Q: What does ML-r2SCAN+rVV10 give for SnSbW (P21/c, no. 14)?
A: The plasma frequency is 2.1 eV.